Calculated results with some random noise added

At the approximate DFT-HSE06 level, C on O's site next to S on O's site in monoclinic HfO2 [P21/c] (remark: a level of C_O–S_O may be missing) shows an E$_{b}$ ((C$_{O}$–S$_{O}$)[+1] from C$_{O}$[+1] + S$_{O}$[0], positive means attraction) of 1.67 eV.